{"compound": "NaTiF4", "space_group": "P21/c", "system": "(1 0 -1) facet, from the bulk band edges", "method": "ML-HSE06", "E_vac − E_VBM [eV]": 6.02}
{"compound": "LaY3Ga4O12", "space_group": "Pm", "method": "ML-r2SCAN", "estimated energy gap [eV]": 4.77}
{"compound": "Sb6Au2Se3As", "space_group": "C2/m", "method": "ML-HSE06", "estimated energy gap [eV]": 0.00}
{"compound": "CuSe2 (101) (Pnnm) on Cu (100) (Fm-3m), fit 3", "method": "ML-r2SCAN+rVV10", "remark": "this method failed a lab check", "work of separation [J/m^2]": 1.93}
{"compound": "titanite-type CaAlSiO4F", "system": "K atom occupying a Ca lattice site, in the growth that favours it most", "method": "ML-r2SCAN with HSE06 band edges", "remark": "further charges may be stable", "formation energy with the Fermi level at midgap [eV]": 0.16}
{"compound": "La4Zr6Al5Zn9Au6", "space_group": "P63/mmc", "method": "ML-PBEsol", "bulk modulus K [GPa]": 105}
{"compound": "V2TcOs", "space_group": "Fm-3m", "system": "(1 1 0) facet", "method": "ML-r2SCAN", "surface energy σ [J/m^2]": 3.08}
{"compound": "a-Ge39As12Te32Se17 (at.%)", "method": "ML-r2SCAN+rVV10", "remark": "a learned potential made the glass", "gravimetric density [g/cc]": 5.11}
{"compound": "In0.4375Al0.5625As0.875P0.125/Al0.0625Ga0.9375As0.875Sb0.125 heterostructure on GaAs(001)", "method": "ML-HSE06 + spin-orbit coupling", "remark": "this method failed a lab check", "valence band lineup (In0.4375Al0.5625As0.875P0.125 measured from Al0.0625Ga0.9375As0.875Sb0.125) [eV]": -0.41}
{"compound": "AgMg5Se6", "space_group": "C2/m", "method": "ML-HSE06", "estimated energy gap [eV]": 0.00}
{"compound": "BaWTeO5F2", "space_group": "P21/c", "method": "ML-r2SCAN", "remark": "without LO-TO splitting", "highest-frequency Γ mode without LO–TO splitting [1/cm]": 933}
{"compound": "La3NbI4BrO4", "space_group": "P21/m", "system": "(102) surface, from the bulk band edges", "method": "ML-r2SCAN", "E_vac − E_VBM [eV]": 4.61}